ML-r²SCAN+rVV10 gives Sr$_{5}$Zn$_{2}$In$_{2}$As$_{7}$ [P1, triclinic] an estimated energy band gap of 0.06 eV.
ML-r²SCAN with HSE06's shift gives glassy ZrTe (atomic ratio Zr:Te = 36:64) (remark: a learned potential made the glass; this method failed a lab check) an estimated Tauc band gap of 1.43 eV.
ML-DFT-r2SCAN gives Mo$_{3}$Ir$_{8}$WO$_{28}$ [C2/m, monoclinic] a shear elastic modulus of 83 GPa.
ML-r²SCAN+rVV10 gives Cs$_{2}$KTlBr$_{4}$F$_{4}$ [P2$_{1}$, monoclinic] an estimated energy band gap of 1.67 eV.
ML-r²SCAN with HSE06 band edges predicts that F on O's site in KZn2(BO3)Cl2 [R32] (in the growth that favours it most) (remark: further charges may be stable) has a formation energy for E$_{F}$ in the middle of the band gap of 0.92 eV.
ML-HSE06 with spin–orbit coupling gives the interface of In$_{0.9375}$Ga$_{0.0625}$As$_{0.625}$P$_{0.375}$ with GaAs$_{1-x}$P$_{x}$ (x = 0.4375), coherently strained to (001)-oriented GaP (remark: this method failed a lab check) an electron barrier from In$_{0.9375}$Ga$_{0.0625}$As$_{0.625}$P$_{0.375}$ into GaAs$_{0.5625}$P$_{0.4375}$ of 0.78 eV.
ML-DFT-r2SCAN predicts that Al$_{2}$AsP [R$\bar{3}$m, rhombohedral] (temperature: 300) has a mean κ$_{lat}$ at room temperature with no phonon–isotope scattering (r2SCAN phonon BTE) of 12.7 W/mK.
ML-DFT-HSE06 gives Mg$_{2}$BeO$_{3}$ [Pmn2$_{1}$, orthorhombic] an ε$_{∞}$ of 2.79.
ML-DFT-r2SCAN gives Zn$_{24}$Cu$_{4}$AsIr$_{6}$Pt [P1, triclinic] a shear elastic modulus of 47.9 GPa.
ML-r²SCAN and HSE06 predicts that Ca$_{6}$GaCoC$_{2}$O$_{14}$ [P$\bar{1}$, triclinic] has a static k value of 14.1.
ML-DFT-PBEsol gives a neutral carbon vacancy defect (Vac$_\text{C}$) in Ce$_{8}$Th$_{7}$GeC$_{8}$N$_{8}$ [Cmcm, orthorhombic] (in the carbon-rich limit) an E$_{f}$ of 0.63 eV.
ML-HSE06 with spin–orbit coupling predicts that the interface of GaAs$_{1-x}$Sb$_{x}$ (x = 0.375) with GaSb, coherently strained to (110)-oriented GaSb (remark: this method failed a lab check) has an electron barrier from GaAs$_{0.625}$Sb$_{0.375}$ into GaSb of 0.77 eV.